Estimated by a model fitted to DFT

ML-estimated HSE06 gives nitrogen substituting for oxygen paired with scandium replacing a silicon atom in Si2N2O (Cmc21) (remark: shallow levels aren't counted) a charge transition level (+1/0) below the conduction band minimum of 5.73 eV.